Estimates, from a fitted model

# ML-estimated thermal conductivity [W/mK]; ML-estimated heat of formation [eV atom⁻¹]; ML-estimated Debye temperature [K]; ML-estimated incompressibility [GPa]
NaMn0.8Sn1.2O4 3.14, -2.0, 441, 120
ScBr₃ 1.70, -2.0, 165, 15.5
GdSbO₄ 5.7, -2.7, 407, 147
SmTlO₂ [#166] 1.63, -2.5, 242, 82
FeBaH₆BrN₃O₃ 1.41, -1.0, 281, 32.9
HoZrC3S3O5 2.50, -1.7, 266, 34.9
AgLuSe₂ 0.95, -1.3, 192, 58
RuCu₂O₄ 4.63, -0.9, 377, 162
Ge₀.₅₇Sn₀.₄₃Sb₄Se₇ 0.68, -0.28, 191, 37.3
Sr₀.₂₉Ba₀.₇₁Be₂P₂ 3.04, -0.8, 433, 66
Eu₄Ca₉Si₆P₂O₂₂ 2.30, -3.2, 446, 97
HgCS3 1.05, -0.03, 160, 20.1
AlEr₃S₆ 1.71, -2.1, 294, 79
Cu₃Sb₄Zr₃ 4.30, -0.57, 312, 97
CrBr [P63mc] 2.44, -0.69, 173, 25.8
Cs₀.₀₅Li₀.₉₅F [#225] 5.8, -3.2, 600, 61
ErAgS2 1.10, -1.5, 223, 65
AlRbS₂ 1.66, -1.6, 218, 24.6
Al₂La₅ 6.2, -0.30, 173, 39.6
InSbSe₃ 0.69, -0.41, 175, 33.5
AlNaSO [#129] 3.75, -2.2, 422, 54
Ca₁.₀₀₄Mg₀.₉₆₂₄Cu₀.₀₁₉₆Fe₀.₀₁₁Mn₀.₀₀₃C₂O₆ 6.2, -2.4, 575, 97
Yb₀.₉₇Sr₀.₀₃Mg₂Sb₂ 2.57, -0.8, 242, 41.6
Na0.9Li0.1BiTe2 0.53, -0.53, 167, 28.3
Ti₂La₃O₆ 2.59, -3.4, 401, 129
Ru₃Hf₃Sb₄ 3.09, -0.62, 282, 148
RhSiSe₃ 5.0, -0.54, 233, 44.7
V₄GdLiO₁₂ 2.62, -2.6, 391, 80
Ca4TbDy3O10 1.54, -3.6, 435, 121
SmNaO₂ 4.15, -3.0, 408, 86
KSbO2 2.01, -1.7, 243, 28.4
Ge₁.₂₇₂Si₀.₃₁₈Bi₁.₉₄Te₅ 0.59, -0.22, 159, 35.0